compound  space group  system  method  remark  result
GaAsSb (Sb fraction 0.6875)/In0.875Ga0.125As0.6875P0.3125 heterojunction, (001) orientation, at the in-plane lattice constant of InP  -  -  ML-HSE06+SOC  this method failed a lab check  valence band discontinuity ΔE_v (positive if higher in GaAs0.3125Sb0.6875) 0.62 eV
orthorhombic W2C(101)/cubic Y2O3(110) contact  -  -  ML-r²SCAN+rVV10 with HSE06 band edges  this method failed a lab check  Schottky barrier Φ_n 1.51 eV
indium aluminum telluride (InAl2Te3)  C2/m, No. 12  -  ML-DFT (r2SCAN)  -  shear modulus G 9.5 GPa
lithium tantalum oxide (LiTa3O8)  P21/c, No. 14  -  ML-DFT (r2SCAN)  without LO-TO splitting  highest optical phonon frequency at Γ 934 cm-1
hafnium(IV) silicate(101)  I41/a, No. 88  from the bulk band edges  ML-hybrid DFT (HSE06)  -  IP 7.79 eV
monolayer SnSe2 on TaSe2  -  -  ML-r²SCAN+rVV10 with HSE06 band edges  this method failed a lab check  Schottky barrier Φ_n 0.52 eV
Cs3NpTe4(TeH)2·3H2O  C2/c  -  ML-hybrid DFT (HSE06)  -  high-frequency dielectric constant ε_∞ 5.16
TiAl(101)/ZnGa2O4(001) stack  -  -  ML-r²SCAN+rVV10  this method failed a lab check  ideal work of separation 1.95 J m-2
YHf8TiN12  P-1  (10-4) surface  ML-RPBE  -  ΔE_CO* (RPBE) -0.87 eV
In0.1875Ga0.8125As0.625Sb0.375/ZnSeTe (Te fraction 0.125) heterojunction, (001) orientation, at the in-plane lattice constant of InP  -  -  ML-HSE06+SOC  this method failed a lab check  conduction band discontinuity ΔE_c (positive if higher in ZnSe0.875Te0.125) 0.31 eV
Al0.5625Ga0.4375As0.1875P0.8125/In0.375Al0.625As0.25P0.75 heterojunction, (001) orientation, at the in-plane lattice constant of GaAs  -  -  ML-HSE06+SOC  this method failed a lab check  conduction band discontinuity ΔE_c (positive if higher in In0.375Al0.625As0.25P0.75) 0.16 eV
Ni2AuIn2 intermetallic  P4/mbm, No. 127  -  ML-DFT (r2SCAN)  -  ΔE_f -0.10 eV per atom
VPd2/AlGaN2(0001) interface  -  -  ML-DFT (r2SCAN)  -  interface energy per unit area 1.47 J m-2
Cu24Al5 intermetallic  I-43m, No. 217  -  ML-DFT (r2SCAN)  -  shear modulus G 49 GPa
La3Ru2Zn intermetallic  P4/mmm, No. 123  -  ML-DFT (r2SCAN)  -  B_0 70 GPa
CaPdBa intermetallic  Imma, No. 74  (011)-oriented surface  ML-DFT (r2SCAN)  -  hydrogen adsorption energy calculated with the r²SCAN functional -0.64 eV